Machine-learning estimates, not calculations

- Pb (001) deposited on SrMoO3 (110): ML-r2SCAN+rVV10 (remark: this method has passed no lab check, and failed one on pairs that react) work of interfacial separation per unit area 0.67 J/m2
- ScB2 (10-11) (P6/mmm)/NbRu (111) (P4/mmm) stack: ML-r2SCAN+rVV10 interface separation energy 4.05 J/m2